Estimates, from a fitted model

ML-estimated bandgap [eV]
Cs3Sb0.87Bi1.13Br9 [P-3m1, no. 164] 2.41
Na8Lu2Ga6Ge3S22 3.17
Al1 Hg1 In1 S2 Se2 2.32
NaInSnO4 3.66
Ca2 Cl1 Gd1 O4 [P4/mmm, no. 123] 3.20
Sn0.6Zr0.4NCl 2.45
Cl5 La2 2.27
Na1 P1 Sr1 1.70